# Properties predicted by machine learning for real and hypothetical materials (not simulated directly)

K₂Ba₂Sr₃TeO₁₂ in P-1, no. 2 was studied in ML-r2SCAN+U, where its shear modulus equals 38 GPa.
Within ML-GGA-PBEsol, MnCo₄Ga in P3m1, no. 156 is found to have a shear modulus of 92 GPa.
Within ML-r²SCAN, Na₃Li₃As₂ in P2₁/m, no. 11 is found to have a shear modulus of 19 GPa.
Hf₄AuC₂Sb in P-6m2, no. 187 was studied in ML-r²SCAN, where its shear modulus equals 67 GPa.
AlTi₃N₅ in I4₁/amd, no. 141 was studied in ML-r²SCAN, where its shear modulus equals 156 GPa.
CdSnIrRh in P-3m1, no. 164 was studied in ML-r²SCAN, where its shear modulus equals 53 GPa.
TaMo4C in I4/mmm was studied in ML-r²SCAN, where its shear modulus equals 124 GPa.
CaU₂W₄S₁₂ in P-31m, no. 162 was studied in ML-r2SCAN+rVV10, where its shear modulus equals 32 GPa.
Ru₂TiSn in P6₃/mmc, no. 194 was studied in ML-r2SCAN+rVV10, where its shear modulus equals 46 GPa.
Within ML-r2SCAN+rVV10, Sn₄MgSeS₄ in I4/m, no. 87 is found to have a shear modulus of 29 GPa.
BaAg₂PbS₃ in P2₁/c, no. 14 was studied in ML-r²SCAN, where its shear modulus equals 18 GPa.
Ag₂NiSe₁₆ in Pbam, no. 55 was studied in ML-r2SCAN+rVV10, where its shear modulus equals 12 GPa.